Crystal	Space group	Case	Functional	Remark	Result
NbAlPtO6	P312, no. 149	point defect Vac_O, Δμ at the growth limit of lowest defect ΔH_f	ML-r2SCAN with HSE06 band edges	further charges may be stable	formation energy ΔE_f with the Fermi level at the center of the bandgap 2.4 eV
Bi4O4Se3	Amm2	N on O's site	an ML model of the study of a defect (r2SCAN, against HSE06's band edges)	further charges may be stable	E_form (mid-gap Fermi level, growth conditions favoring the defect) 2.4 eV
Cs2MgSc7CuO14	P-1	Mg on Sc's site, in the growth that favours it most	ML-r2SCAN with HSE06 band edges	further charges may be stable	formation energy ΔE_f with the Fermi level at the center of the bandgap 0.6 eV
C13H17NO4S	P21, no. 4	point defect O_i, Δμ at the growth limit of lowest defect ΔH_f	ML-r2SCAN with HSE06 band edges	further charges may be stable	formation energy ΔE_f with the Fermi level at the center of the bandgap 2.0 eV